# Properties predicted by machine learning

1. amorphous P22Se62Te16: ML-r²SCAN+rVV10 (remark: a learned potential made the glass) formation energy 0.04 eV/atom
2. Mn7Cu (Im-3m, #229): ML-PBEsol resistivity at 300 K 37.9 μΩ cm
3. TbZn(110) on GaAs(111)B, fit 2: ML-r²SCAN+rVV10 with HSE06 band edges (remark: this method failed a lab check; 4f levels left out) electron barrier 0.75 eV
4. Na3Ga(PO4)2 (P-1, #2): ML-r²SCAN (remark: without LO-TO splitting) highest zone-center phonon 1179 cm-1
5. Ga3Os2Sn2(114) (I4/mmm, #139): ML-r²SCAN work function 4.48 eV
6. SrVO3/AlGaSb2(110) interface: ML-r²SCAN interface energy -1.56 J/m²
7. Ca4Pu4Sc3SO23 (Cm): ML-r²SCAN+U formation energy -3.04 eV/atom
8. MgS0.875Se0.125/GaAs0.4375Sb0.5625 interface, (001) orientation, at the in-plane lattice constant of In0.8125Ga0.1875P: ML-HSE06 + SOC (remark: this method failed a lab check) electron barrier from the first layer into the second -0.46 eV
9. La2S3 (Ia-3), La migration by the interstitial mechanism, charge: 3, path: the easiest: ML-HSE06 on a learned potential's paths migration barrier 1.31 eV
10. Ca3HgO4 (R-3, #148): ML-HSE06 electronic permittivity 3.98
11. TiRuS3 (Pna21): ML-r²SCAN+rVV10 shear modulus 66 GPa
12. a-SiO2/(Ba,Ta)O_x/a-HfO2 (Ba:Ta = 50:50 in the interlayer): ML-r²SCAN (remark: a learned potential made the glass; this method failed a lab check; the HfO2 is largely crystalline) threshold shift -0.784 V
13. SrCu2InS4(110) (I-42m, #121): an ML model of the study of adsorption in HSE06+D4 (starting from r²SCAN's structures) adsorption energy of H by HSE06+D4 -0.71 eV
14. amorphous silicon tantalum oxynitride (Si0.53Ta0.47O1.236N0.666): an ML model of a learned potential density 5.14 g/cm³
15. Mg3ScMn3WO12 (Pc, #7): ML-HSE06 estimated band gap 2.15 eV
16. ZnSe/In0.1875Al0.125Ga0.6875As interface, (001) orientation, at the in-plane lattice constant of GaAs: ML-HSE06 + SOC (remark: this method failed a lab check) electron barrier from the first layer into the second -0.16 eV
17. Tl2PtCl6(100) covered by Li2Te(110): ML-r²SCAN+rVV10 with HSE06 band edges valence offset (film less substrate) 1.95 eV
18. a-S0.72As0.28: ML-r²SCAN with HSE06's shift (remark: a learned potential made the glass; this method failed a lab check) estimated Tauc gap 2.20 eV
19. HfCu3Mg(110) (Cmcm, #63): ML-r²SCAN work function 3.95 eV
20. TiGa2HgSb4 (I-42m, #121), Sb diffusion via vacancies, ion charge: -3, path: the easiest: ML-HSE06 on a learned potential's paths migration barrier 0.98 eV
21. K0.5Na0.5SbO3/KNbO3 interface, (001) orientation, at the in-plane lattice constant of NdGaO3: an ML model of a dielectric-dependent hybrid + SOC (remark: this method failed a lab check) electron barrier from the first layer into the second 0.94 eV
22. FeB-type zirconium monogermanide, neutral Zr vacancy, Zr-rich chemical potentials: ML-r²SCAN formation energy 3.20 eV
23. amorphous Sc90P10 oxide: ML-r²SCAN with HSE06's shift (remark: a learned potential made the glass; this method failed a lab check) estimated Tauc gap 5.48 eV
24. LiHoSi (C2, #5): ML-r²SCAN plasma frequency 0.75 eV